tetragonal YScZn4 (I41/amd, #141); ML-r²SCAN; elastic constant (C12): 47 GPa
HfZr3InSi2Sn (P-3m1); ML-r²SCAN; cohesive energy with spin-orbit coupling: 5.39 eV/atom
orthorhombic Sr3Cu4S4 (Immm, #71); ML-r²SCAN; interband ε2 (3 eV): 4.54
tetragonal RuRh6Ga (P4/mmm, #123); ML-r²SCAN; elastic constant (C13): 202 GPa